Estimates, from a fitted model

# ML-estimated direct gap [eV]; ML-estimated formation enthalpy [eV/atom]; ML-estimated Debye θ [K]
Ni0.84Cr0.16WO4 = 2.76 -2.00 440
Sn0.9In0.1S = 1.29 -0.49 220
Sb2Se0.32S2.68 = 1.50 -0.28 210
Ag2HAu2I8Cl = 1.08 -0.18 110
Cd3O2Cl2 = 3.58 -1.37 230
Li2SrSiS4 = 4.12 -1.60 350
Zn3SbN = 0.76 -0.05 270
Si0.026Ge0.966Sn0.0074Sb0.0006 = 0.86 -0.01 360